Estimates for ideal, clean interfaces

We ran ML-r2SCAN+rVV10 on V(110) on WSi2(101) (molybdenum disilicide structure) (remark: this method has passed no lab check, and failed one on pairs that react) and found that its work of separation is 4.55 J/m2.
We ran ML-r2SCAN+rVV10 on I4/mmm Ca4As2O (001) with a Fm-3m Co (100) overlayer (remark: this method failed a lab check: work of separation) and found that its work of separation is 1.39 J/m2.
When Li(110) on CeO2(111) (fluorite structure) is calculated with ML-r2SCAN+rVV10 (remark: this method failed a lab check: a work of adhesion's change between two substrates), the work of separation is 2.08 J/m2.
When Cmcm TaB (001) with a R-3m Sb (01-15) overlayer is calculated with ML-r2SCAN+rVV10, the work of separation is 2.23 J/m2.
When Fd-3m LiGa (111) with a Pnma HfSi (001) overlayer is calculated with ML-r2SCAN+rVV10, the work of separation is 1.67 J/m2.
We ran ML-r2SCAN+rVV10 on Pm-3m YAg (100) with a P4/mmm FePt (101) overlayer and found that its work of separation is 3.72 J/m2.
We ran ML-r2SCAN+rVV10 on P4/mmm CuAu(110) on I4/mmm HfH2(101) and found that its work of separation is 2.52 J/m2.
We ran ML-r2SCAN+rVV10 on the Mn5Si3-type Ti5Si3 (10−10)/Ni (001) interface (remark: this method has passed no lab check, and failed one on pairs that react) and found that its work of separation is 5.2 J/m2.
We ran ML-r2SCAN+rVV10 on P4/nmm AgLaOS(001) on P31c Ge3N4(10-10) and found that its work of separation is 1.84 J/m2.
We ran ML-r2SCAN+rVV10 on I-42d AgInSe2 (110) with a Pbcn W2C (010) overlayer (remark: this method failed a lab check: work of separation) and found that its work of separation is 2.12 J/m2.
We ran ML-r2SCAN+rVV10 on Fm-3m ScS (100) with a P6/mmm YCu5 (0001) overlayer and found that its work of separation is 1.45 J/m2.
We ran ML-r2SCAN+rVV10 on Fm-3m Ir(100) on Cmcm LaRh(111) and found that its work of separation is 4.16 J/m2.
When P-3c1 Mg4Nb2O9 (0001) with a F-43m ZnTe (111)B overlayer is calculated with ML-r2SCAN+rVV10, the work of separation is 0.75 J/m2.
When Fm-3m TbTe(100) on P4/nmm CaHCl(001) is calculated with ML-r2SCAN+rVV10 (remark: this method failed a lab check: work of separation), the work of separation is 0.33 J/m2.
We ran ML-r2SCAN+rVV10 on P6_3mc ZnO (10-10) with a P2_1/c NdS2 (100) overlayer and found that its work of separation is 1.02 J/m2.
When I-42d AgGaTe2 (101) with an I-42d CdSnAs2 (101) overlayer is calculated with ML-r2SCAN+rVV10, the work of separation is 0.73 J/m2.
We ran ML-r2SCAN+rVV10 on R-3m MoB2 (10-14) with a P4/mmm MnGa (001) overlayer and found that its work of separation is 4.23 J/m2.
We ran ML-r2SCAN+rVV10 on Im-3m Ir3Ge7 (110) with a R-3m Sb (0001) overlayer and found that its work of separation is 1.13 J/m2.
We ran ML-r2SCAN+rVV10 on P6/mmm NbAu2(11-20) on P63/mcm Hf5Si3(10-10) and found that its work of separation is 4.52 J/m2.
When the orthorhombic perovskite-type LaScO3 (001)/CuAu (101) interface is calculated with ML-r2SCAN+rVV10 (remark: this method failed a lab check: a work of adhesion's change between two substrates), the work of separation is 1.06 J/m2.
We ran ML-r2SCAN+rVV10 on P6_3/mmc Cr2AlC (0001) with a Fm-3m YSe (100) overlayer and found that its work of separation is 2.14 J/m2.
When Fm-3m NaBr (100) with a F-43m LiAlGe (110) overlayer is calculated with ML-r2SCAN+rVV10, the work of separation is 0.43 J/m2.
When P2_1/c LaVO4 (001) with a P-3m1 Sb2Te (0001) overlayer is calculated with ML-r2SCAN+rVV10 (remark: this method failed a lab check: work of separation), the work of separation is 0.29 J/m2.
We ran ML-r2SCAN+rVV10 on R-3m RbLaS2 (10-11) with a Fm-3m LuS (100) overlayer (remark: this method failed a lab check: work of separation) and found that its work of separation is 0.44 J/m2.
When Pm-3m TmIn3 (111) with a Fm-3m HfC (100) overlayer is calculated with ML-r2SCAN+rVV10, the work of separation is 1.68 J/m2.
When Re(0001) on TiO2-ended SrTiO3(001) (cubic perovskite structure) is calculated with ML-r2SCAN+rVV10 (remark: this method failed a lab check: a work of adhesion's change between two substrates), the work of separation is 1.74 J/m2.
We ran ML-r2SCAN+rVV10 on Fm-3m TaC (100) with a P6_3/mmc Ta3AlC2 (0001) overlayer and found that its work of separation is 3.91 J/m2.
When Fm-3m Au(100) on Fdd2 Au2O3(110) is calculated with ML-r2SCAN+rVV10 (remark: this method failed a lab check: work of separation), the work of separation is 2.35 J/m2.
When P2_1/c ZrO2 (11-1) with an I4/mmm Sr4As2O (001) overlayer is calculated with ML-r2SCAN+rVV10, the work of separation is 0.7 J/m2.
When P-3m1 BaMg2Bi2 (0001) with an I4/mcm Ta2B (001) overlayer is calculated with ML-r2SCAN+rVV10 (remark: this method failed a lab check: work of separation), the work of separation is 1.77 J/m2.
We ran ML-r2SCAN+rVV10 on Cmcm CaTi2O4(010) on R-3c Ni3C(01-12) and found that its work of separation is 2.6 J/m2.
When Fm-3m ThSe (100) with an Im-3m Li (111) overlayer is calculated with ML-r2SCAN+rVV10, the work of separation is 0.82 J/m2.